TeO3 (P4/ncc) / ML-DFT (r2SCAN) / cohesive energy with spin-orbit coupling: 3.45 eV/atom
orthorhombic Hf₃Ni₂Cu (Cmmm) / ML-DFT (r2SCAN) / cohesive energy with spin-orbit coupling: 5.51 eV/atom
tetragonal Zr₂MgPtN (P4/mmm) / ML-DFT (r2SCAN) / cohesive energy with spin-orbit coupling: 5.77 eV/atom
tetragonal Ca₂MgCo₃P₄ (P4̄m2) / ML-DFT (r2SCAN) / cohesive energy with spin-orbit coupling: 4.12 eV/atom